Estimated by a model fitted to DFT

With estimated r2SCAN, we obtain for mobile interstitial Lu [+3] in GaN [P63mc] (wurtzite) a rate-limiting migration barrier of 1.48 eV.
Calculations on the H_i defect with Bi occupying one C site as its nearest neighbour in 4H-SiC with ML-estimated HSE06 (remark: shallow levels aren't counted) yield a +2/0 charge-state transition energy above the VBM of 1.27 eV.
Calculations on a nearest-neighbor pair of interstitial N and substitutional Lu on the Hf sublattice in baddeleyite-type HfO2 with ML-predicted HSE06 yield a neutral-state association energy of 2.58 eV.